At the ML-r2SCAN+rVV10 with HSE06 band edges level, an AgMg(110)/rutile-structured SiO₂(110) stack shows an electron barrier of 2.9 eV.